Predictions of a model fitted to DFT for known or invented materials (not first-principles results).

1. LiHgScCl6 (P-31c): ML-r2SCAN formation energy -1.81 eV/atom
2. RbZnScF6 (Imma): ML-r2SCAN mean electron effective mass 1.52 m_e
3. TaC(100) grown on ZrRh3(100), coincidence cell 2: ML-r2SCAN+rVV10 (remark: this method failed a lab check) work of separation 3.68 J/m²
4. Sn0.35Mg0.28In0.27Ga0.1O1.535 glass: ML-r2SCAN+rVV10 (remark: a learned potential made the glass) density 5.85 g/cm³
5. non-crystalline B20Ni76Sc4: ML-r2SCAN (remark: a learned potential made the glass; the modulus is about 15% above a fully relaxed glass's) Young's modulus 132 GPa
6. Li(110)/W2C(101) stack: ML-r2SCAN+rVV10 (remark: this method failed a lab check) work of separation 2.60 J/m²
7. Ba4P2O (I4mm): ML-r2SCAN+rVV10 (remark: without LO-TO splitting) highest zone-center phonon frequency 308 cm-1
8. SrPtO3 (Cmcm), neutral point defect V_{O}, O-rich chemical potentials: ML-r2SCAN formation energy 2.74 eV
9. Mg2Mn3CdO6(010) (Fddd), from the bulk band edges: ML-HSE06 ionization energy 4.56 eV
10. B0.88La0.12O1.5 glass: ML-r2SCAN+rVV10 (remark: a learned potential made the glass) density 2.78 g/cm³
11. BiScO3(010) on top of BeTe(110): ML-r2SCAN+rVV10 with HSE06 band edges valence offset (film less substrate) -2.64 eV
12. Sb2B4O8(C2O4) (F-43m): ML-r2SCAN+rVV10 formation energy -1.76 eV/atom
13. monolayer HfSe2 on Ir(111): ML-r2SCAN+rVV10 unrelaxed work of separation 1.15 J/m²
14. CsPt3In4Ga (P6/mmm): ML-r2SCAN+rVV10 formation energy -0.49 eV/atom
15. Ta2Se/ML TiS3: ML-r2SCAN+rVV10 unrelaxed work of separation 0.44 J/m²
16. CaEu2AsBr3 (P4/mmm): ML-r2SCAN+rVV10 estimated band gap 0.09 eV
17. Sr4MgFe4Te (I212121): ML-r2SCAN plasma frequency 1.52 eV
18. zinc cobaltite(100) (Fd-3m): ML-RPBE adsorption energy of N by RPBE 1.65 eV
19. GaSi2As(010) (Pmn21): ML-r2SCAN ionization energy 4.80 eV
20. FrSiON (Cmce): ML-r2SCAN mean linear thermal expansion at 300 K 16.2 ppm/K
21. YxBi1−xGaO3 (x = 0.5)–KNbO3 heterointerface, (001) orientation, at the in-plane lattice constant of SrZr0.75Sn0.25O3: an ML model of a dielectric-dependent hybrid + SOC (remark: this method failed a lab check) electron barrier from the first layer into the second -1.66 eV
22. amorphous Si51Al28Zr21 oxide: ML-r2SCAN with HSE06's shift (remark: a learned potential made the glass; this method failed a lab check) estimated Tauc gap 5.74 eV
23. Al0.56Si0.44OxNy glass (N/(N+O) = 0.06): ML-r2SCAN (remark: a learned potential made the glass) static dielectric constant 6.49
24. Ni host with Ge solute at T = 550 K: ML-r2SCAN free energy of segregation to grain boundaries -0.38 eV